Machine-learning estimates, not calculations

ML-estimated r2SCAN+rVV10 run on Ir(001) on TiO2(001) (anatase structure) (remark: this method failed a lab check: a work of adhesion's change between two substrates) finished: work of separation (WoS) = 1.77 J m-2
ML-estimated r2SCAN+rVV10 run on NaTl-type LiGa (110)/cubic YZn (111) junction finished: work of interfacial separation = 1.88 J m-2
ML-estimated r2SCAN+rVV10 run on tetragonal AgIn₅Se₈ (001)/monoclinic Ba₂ZnO₃ (001) junction finished: work of interfacial separation = 0.7 J m-2
ML-estimated r2SCAN+rVV10 run on P6/mmm ScB2(11-20) on I4/mcm Hf2Ge(101) finished: work of interfacial separation = 3.2 J m-2
ML-estimated r2SCAN+rVV10 run on tetragonal ZrH₂ (101)/tetragonal Ti₅Se₄ (110) junction finished: work of interfacial separation = 1.28 J m-2
ML-estimated r2SCAN+rVV10 run on I41/amd Mg2NF(101) on P63/mmc WS2(0001) finished: work of interfacial separation = 0.41 J m-2
ML-estimated r2SCAN+rVV10 run on β-Ta₂N (112̄1̄)/tetragonal Cu₂ZnSiTe₄ (110) junction (remark: this method failed a lab check: work of separation) finished: work of interfacial separation = 1.65 J m-2
ML-estimated r2SCAN+rVV10 run on cubic HfN (100)/B2 ErMg (111) junction finished: work of interfacial separation = 2.12 J m-2
ML-estimated r2SCAN+rVV10 run on monoclinic TiO (201̄)/hexagonal Zr (101̄0) junction finished: work of interfacial separation = 2.7 J m-2
ML-estimated r2SCAN+rVV10 run on hexagonal Sm (0001)/hexagonal ZnO (0001)A junction (remark: this method failed a lab check: work of separation) finished: work of interfacial separation = 3.63 J m-2
ML-estimated r2SCAN+rVV10 run on Na₂O (110) (antifluorite type)/Be (0001) interface (remark: this method failed a lab check: a work of adhesion's change between two substrates) finished: work of separation (WoS) = 1.44 J m-2
ML-estimated r2SCAN+rVV10 run on hexagonal WB₂ (0001)/cubic MnS (100) junction (remark: this method failed a lab check: work of separation) finished: work of interfacial separation = 2.44 J m-2
ML-estimated r2SCAN+rVV10 run on trigonal TiSe₂ (0001)/cubic PbS (100) junction (remark: this method failed a lab check: work of separation) finished: work of interfacial separation = 0.42 J m-2
ML-estimated r2SCAN+rVV10 run on fcc Ag (100)/cubic SrSe (100) junction (remark: this method failed a lab check: work of separation) finished: work of interfacial separation = 0.74 J m-2
ML-estimated r2SCAN+rVV10 run on orthorhombic Hf₃AlN (001)/L12 ScRh₃ (100) junction finished: work of interfacial separation = 5.58 J m-2
ML-estimated r2SCAN+rVV10 run on tetragonal HgCdTe₂ (100) [zincblende (110)]/rhombohedral KPrO₂ (0001) junction finished: work of interfacial separation = 0.45 J m-2
ML-estimated r2SCAN+rVV10 run on rhombohedral BaTiO₃ (112̄0)/cubic NaBr (100) junction finished: work of interfacial separation = 0.42 J m-2
ML-estimated r2SCAN+rVV10 run on R-3m RbLuS2(10-14) on P21/c NdCuS2(001) finished: work of interfacial separation = 0.52 J m-2
ML-estimated r2SCAN+rVV10 run on TaN (112̄0) (P6̄m2)/perovskite YScO₃ (001) junction (remark: this method failed a lab check: work of separation) finished: work of interfacial separation = 1.94 J m-2
ML-estimated r2SCAN+rVV10 run on Fm-3m TaN(100) on P6/mmm TiB2(10-12) finished: work of interfacial separation = 4.47 J m-2
ML-estimated r2SCAN+rVV10 run on cubic PrB₆ (111)/hexagonal PbI₂ (0001) [4H polytype] junction (remark: this method failed a lab check: work of separation) finished: work of interfacial separation = 0.27 J m-2
ML-estimated r2SCAN+rVV10 run on PtCoO₂ (112̄0) (delafossite type)/NiAl (110) interface (remark: this method has passed no lab check, and failed one on pairs that react) finished: work of separation (WoS) = 2.85 J m-2
ML-estimated r2SCAN+rVV10 run on hexagonal HfB₂ (0001)/hexagonal CaAgAs (101̄0) junction (remark: this method failed a lab check: work of separation) finished: work of interfacial separation = 3.32 J m-2
ML-estimated r2SCAN+rVV10 run on hexagonal Pt₂B (101̄0)/rhombohedral InF₃ (0001) junction (remark: this method failed a lab check: work of separation) finished: work of interfacial separation = 0.94 J m-2